Surrogate-model predictions

Sc5Ge3(10-10)/SrAgP(10-10) was studied in ML-r2SCAN+rVV10 (remark: this method failed a lab check: work of separation), where its work of separation W_sep equals 1.73 J/m².

Zr5Si3(10-10)/MgAs4(101) was studied in ML-r2SCAN+rVV10 (remark: this method failed a lab check: work of separation), where its work of separation W_sep equals 2.43 J/m².

Within ML-r2SCAN+rVV10, Pd(111)/monoclinic HfZrO4(001) [ferroelectric hafnia (100)] (remark: this method failed a lab check: work of separation) is found to have a work of separation W_sep of 1.41 J/m².

P21/c MoO2(10-1) on I41/amd ScPO4(110) was studied in ML-r2SCAN+rVV10 (remark: this method failed a lab check: work of separation), where its work of separation W_sep equals 0.87 J/m².

KF(100)/HfS3(001) was studied in ML-r2SCAN+rVV10, where its work of separation W_sep equals 0.24 J/m².

Within ML-r2SCAN+rVV10, the Zr(0001)–NiSi(111) (MnP structure) interface (remark: this method has passed no lab check, and failed one on pairs that react) is found to have a work of separation W_sep of 4.26 J/m².

Within ML-r2SCAN+rVV10, Fm-3m VN(100) on Fm-3m DyH2(110) is found to have a work of separation W_sep of 1.72 J/m².

β-W(110)/TiAl(110) was studied in ML-r2SCAN+rVV10, where its work of separation W_sep equals 4.3 J/m².

Within ML-r2SCAN+rVV10, Cmcm YGe3(010) on Pnma Cr3C2(001) is found to have a work of separation W_sep of 4 J/m².

Within ML-r2SCAN+rVV10, P4/mmm CuAu(101) on P4/nmm AcOCl(001) (remark: this method failed a lab check: work of separation) is found to have a work of separation W_sep of 0.55 J/m².

Within ML-r2SCAN+rVV10, Au(100)/PdHg(101) is found to have a work of separation W_sep of 2.32 J/m².

Within ML-r2SCAN+rVV10, HfMo2(110)/AlSb(110) (remark: this method failed a lab check: work of separation) is found to have a work of separation W_sep of 2.8 J/m².

Within ML-r2SCAN+rVV10, Mo3Si(111)/K2S(111) (remark: this method failed a lab check: work of separation) is found to have a work of separation W_sep of 0.95 J/m².

Within ML-r2SCAN+rVV10, TiSb2(101)/tetragonal MoO2(100) is found to have a work of separation W_sep of 1.23 J/m².

Within ML-r2SCAN+rVV10, Fm-3m AgCl(100) on P63mc MgTe(10-10) is found to have a work of separation W_sep of 0.72 J/m².

Cu(100)/Nb(100) was studied in ML-r2SCAN+rVV10, where its work of separation W_sep equals 3.42 J/m².

GaAs(110)/AgInO2(01-12) was studied in ML-r2SCAN+rVV10, where its work of separation W_sep equals 0.72 J/m².

Within ML-r2SCAN+rVV10, CuAl(001)/CoGa3(100) is found to have a work of separation W_sep of 2.7 J/m².

Within ML-r2SCAN+rVV10, Al(111)/PtTe(0001) is found to have a work of separation W_sep of 0.83 J/m².

Pm-3m Ti3InN(100) on R-3m CuInO2(11-20) was studied in ML-r2SCAN+rVV10 (remark: this method failed a lab check: work of separation), where its work of separation W_sep equals 2.96 J/m².

VRh3(100)/Ni3Sn4(001) was studied in ML-r2SCAN+rVV10, where its work of separation W_sep equals 3.77 J/m².

cubic GaN(110)/SrZnO2(001) was studied in ML-r2SCAN+rVV10, where its work of separation W_sep equals 2 J/m².

Ba3SnO(110)/Ca2Nb2O7(110) was studied in ML-r2SCAN+rVV10 (remark: this method failed a lab check: work of separation), where its work of separation W_sep equals 1.04 J/m².

SrGa4(112)/TaNi3(010) was studied in ML-r2SCAN+rVV10, where its work of separation W_sep equals 3.58 J/m².

the W(110)–VSi2(11−21) (C40 structure) interface was studied in ML-r2SCAN+rVV10 (remark: this method has passed no lab check, and failed one on pairs that react), where its work of separation W_sep equals 4.81 J/m².

PtCoO2(0001)/PtSe2(0001) was studied in ML-r2SCAN+rVV10, where its work of separation W_sep equals 2.91 J/m².

Within ML-r2SCAN+rVV10, orthorhombic BaTiO3(010)/Tl2PtCl6(110) is found to have a work of separation W_sep of 0.39 J/m².

Within ML-r2SCAN+rVV10, PtGe2(010)/Hf2S(10-12) is found to have a work of separation W_sep of 3.15 J/m².

TiSi2(111) (Fddd)/V3Si(110) was studied in ML-r2SCAN+rVV10, where its work of separation W_sep equals 5.11 J/m².

LaRh2(110)/ZnGeP2(110) was studied in ML-r2SCAN+rVV10 (remark: this method failed a lab check: work of separation), where its work of separation W_sep equals 2.83 J/m².

Within ML-r2SCAN+rVV10, P21/m ZrTe3(001) on Fd-3m TiW(100) [bcc (100)] is found to have a work of separation W_sep of 2.33 J/m².

the Rh(001)–Zr-terminated ZrB2(0001) (aluminium diboride structure) interface was studied in ML-r2SCAN+rVV10 (remark: this method has passed no lab check, and failed one on pairs that react), where its work of separation W_sep equals 6.3 J/m².